Estimated by a model fitted to DFT

1. Cmcm TaB(010) on I-42d CuAlS2(110): estimated r²SCAN+rVV10 (remark: this method failed a lab check: work of separation) work of separation 2.47 J/m²